Estimates for ideal, clean interfaces

| Crystal | Functional | Remark | Work of separation W_sep [J m-2] |
|---|---|---|---|
| I41/amd WB(001) on Pnma BaH2(100) | surrogate r2SCAN+rVV10 | this method failed a lab check: work of separation | 2.04 |